Q: What does an ML model of a dielectric-dependent hybrid + SOC give for β-(AlxGa1−x)2O3 (x = 0.625)/β-AlxIn1−xGaO3 (x = 0.75) on β-Al0.25Ga1.75O3(010) (remark: this method failed a lab check)?
A: The electron barrier from the first layer into the second is -0.81 eV.

Q: What does an ML model of a dielectric-dependent hybrid + SOC give for β-Al0.25In0.25Ga1.5O3/β-(InxGa1−x)2O3 (x = 0.125) on β-Al2O3(001) (remark: this method failed a lab check)?
A: The electron barrier from the first layer into the second is -0.19 eV.

Task: estimate the ML model of a dielectric-dependent hybrid + SOC result for Ba0.5Sr0.5Zr0.5Ti0.5O3/LaxY1−xScO3 (x = 0.5) on BaSnO3(001) (remark: this method failed a lab check).
Answer: electron barrier from the first layer into the second 1.89 eV

Q: What does an ML model of a dielectric-dependent hybrid + SOC give for BiGaO3/BaSnO3 on SrTiO3(001) (remark: this method failed a lab check)?
A: The electron barrier from the first layer into the second is -0.93 eV.

Q: What does an ML model of a dielectric-dependent hybrid + SOC give for BaTiO3/AgNb0.25Sb0.75O3 on SrSnO3(001) (remark: this method failed a lab check)?
A: The electron barrier from the first layer into the second is -0.86 eV.

Q: What does an ML model of a dielectric-dependent hybrid + SOC give for β-AlGaO3/β-(AlxGa1−x)2O3 (x = 0.75) on β-Al1.25In0.5Ga0.25O3(−201) (remark: this method failed a lab check)?
A: The electron barrier from the first layer into the second is 0.38 eV.

Task: estimate the ML model of a dielectric-dependent hybrid + SOC result for BiGaO3/BaTiO3 on KNbO3(001) (remark: this method failed a lab check).
Answer: electron barrier from the first layer into the second -0.47 eV

Q: What does an ML model of a dielectric-dependent hybrid + SOC give for β-Al0.75In0.5Ga0.75O3/β-AlGaO3 on β-Ga2O3(010) (remark: this method failed a lab check)?
A: The electron barrier from the first layer into the second is 1.14 eV.

Q: What does an ML model of a dielectric-dependent hybrid + SOC give for BaxCa1−xHfO3 (x = 0.5)/BiScO3 on LaInO3(001) (remark: this method failed a lab check)?
A: The electron barrier from the first layer into the second is -1.43 eV.

Q: What does an ML model of a dielectric-dependent hybrid + SOC give for β-Al0.25In0.25Ga1.5O3/β-Al0.75In0.5Ga0.75O3 on β-AlGaO3(010) (remark: this method failed a lab check)?
A: The electron barrier from the first layer into the second is -0.08 eV.

Task: estimate the ML model of a dielectric-dependent hybrid + SOC result for NaTaO3/BaxSr1−xZrO3 (x = 0.5) on LSAT(001) (remark: this method failed a lab check).
Answer: electron barrier from the first layer into the second 1.05 eV

Q: What does an ML model of a dielectric-dependent hybrid + SOC give for β-Al0.5In0.25Ga1.25O3/β-AlGaO3 on β-Sc2O3(001) (remark: this method failed a lab check)?
A: The electron barrier from the first layer into the second is 0.73 eV.

Q: What does an ML model of a dielectric-dependent hybrid + SOC give for CaxPb1−xSnO3 (x = 0.5)/BaSnxTi1−xO3 (x = 0.5) on PbSnO3(001) (remark: this method failed a lab check)?
A: The electron barrier from the first layer into the second is 0.73 eV.

Task: estimate the ML model of a dielectric-dependent hybrid + SOC result for YAl0.5Sc0.5O3/NaNbO3 on PbZr0.25Ge0.75O3(001) (remark: this method failed a lab check).
Answer: electron barrier from the first layer into the second -3.35 eV

Q: What does an ML model of a dielectric-dependent hybrid + SOC give for β-AlxIn1−xGaO3 (x = 0.5)/β-(AlxGa1−x)2O3 (x = 0.625) on β-AlGaO3(−201) (remark: this method failed a lab check)?
A: The electron barrier from the first layer into the second is 1.11 eV.

Task: estimate the ML model of a dielectric-dependent hybrid + SOC result for BaSnO3/PbHf0.5Ti0.5O3 on LaScO3(001) (remark: this method failed a lab check).
Answer: electron barrier from the first layer into the second 1.24 eV